Surrogate-model predictions

Calculations on a complex of a Na interstitial defect and a vacancy on the Si sublattice (Na_i–V_Si) in alpha-quartz silicon(IV) oxide in P3_221, #154 with ML-DFT-HSE06 yield an E_bind (positive means attraction) for V_Si (q = -4) + Na_i (q = +1) ⇌ (V_Si-Na_i) (q = -3) of 5.39 eV.
With ML-estimated DFT-HSE06, we obtain for a complex of In substituting for Hf and B substituting for Hf (In_Hf–B_Hf) in monoclinic hafnium(IV) oxide in P2_1/c, #14 an E_bind (positive means attraction) for B_Hf (q = -3) + In_Hf (q = -1) ⇌ (B_Hf-In_Hf) (q = -4) of -0.24 eV.